NiCuO2 (space group #62) | ML-r2SCAN | shear modulus: 70 GPa
BaTi5O11 (space group P21/c), interstitial H | an ML model of the study of a defect (r2SCAN, against HSE06's band edges) (remark: further charges may be stable) | defect's formation energy in mid-gap, under the growth that favours it: -0.4 eV
TiN (001)/LaAlO3 (10−10) (rhombohedral perovskite structure) | ML-r2SCAN+rVV10 with HSE06 band edges | electron barrier: 0.9 eV
MnFe4SiF2 (space group #140), (101) face | an ML model of the study of adsorption in HSE06+D4 (starting from r2SCAN's structures) | adsorption energy of H by HSE06+D4: -0.7 eV